Surrogate-model predictions

Within ML-estimated HSE06, one Hf atom in place of a host Zn atom as a nearest neighbour of one P atom in place of a host Zn atom in zinc-blende ZnSe in F-43m is found to have a binding energy with pair and constituents neutral of 1.1 eV. Within ML-predicted HSE06, an aluminum atom occupying a gallium site paired with nitrogen substituting for oxygen in β-Ga2O3 in C2/m is found to have a binding energy of the complex formed via Al_Ga(0) + N_O(0) → Al_Ga–N_O(0) of -0.21 eV. A fluorine atom occupying an oxygen site next to a Mg_Be substitution in wurtzite BeO in P63mc was studied in ML-HSE06, where its charge-neutral pair binding energy equals 0.93 eV. Within surrogate HSE06, Sc on Al's site next to interstitial Cl in wurtzite AlN is found to have a defect-pair binding energy for Sc_Al(0) + Cl_i(0) → Sc_Al–Cl_i(0) of 0.57 eV. Within estimated HSE06, phosphorus in place of one magnesium atom beside fluorine replacing an oxygen atom in rock-salt MgO is found to have a stabilization energy of the pair in F_O(+1) + P_Mg(+3) → F_O–P_Mg(+4) of -0.95 eV. A complex of Sn substituting for Zr and the Zr vacancy in monoclinic ZrO2 was studied in ML-estimated HSE06, where its pair binding energy (Sn_Zr(0) + v_Zr(-4) → Sn_Zr–v_Zr(-4)) equals 0.27 eV. The Cl_O substitutional defect and the Cr_i defect side by side in sinoite (Si2N2O) was studied in ML-HSE06, where its binding energy of the pair in charge state +2 equals -0.83 eV. Ca in place of one Ga atom paired with an extra, interstitial Li atom in zinc-blende GaAs was studied in ML-predicted HSE06, where its binding energy for Ca_Ga(-1) + Li_i(+1) → Ca_Ga–Li_i(0) equals 0.43 eV. C substituting for S and Li at an interstitial site on neighbouring sites in bulk 2H-WS2 was studied in ML-predicted HSE06, where its pair binding energy (C_S(-1) + Li_i(+1) → C_S–Li_i(0)) equals 0.89 eV. The nearest-neighbour configuration of Te at a site normally held by O and one Be atom in place of a host Al atom in α-Al2O3 was studied in surrogate HSE06, where its binding energy for all-neutral constituents equals 2.62 eV. The Cl_O-N_O pair in bixbyite In2O3 was studied in estimated HSE06, where its energy lowering upon pairing, Cl_O(+1) + N_O(+4) → Cl_O–N_O(+5) equals -1.47 eV. N substituting for S directly beside the Sr-on-Mo substitution in bulk 2H-MoS2 was studied in ML-predicted HSE06, where its reaction energy gain for N_S(-1) + Sr_Mo(-2) → N_S–Sr_Mo(-3) equals -0.48 eV. Sr on Ti's site next to interstitial H in rutile (TiO2) was studied in estimated HSE06, where its binding energy for Sr_Ti(-2) + H_i(+1) → Sr_Ti–H_i(-1) equals 0.16 eV. Within estimated HSE06, beryllium in place of one silicon atom paired with tungsten in place of one silicon atom in HfSiO4 in I41/amd is found to have a binding energy in the neutral charge state of 6.19 eV. Within ML-HSE06, a single Li interstitial as a nearest neighbour of a single P atom replacing Ga in wurtzite GaN in P63mc is found to have a binding energy evaluated at mid-gap of -0.9 eV. The As_O-F_i complex in α-quartz SiO2 was studied in ML-predicted HSE06, where its binding energy of the +2 complex equals 4.08 eV.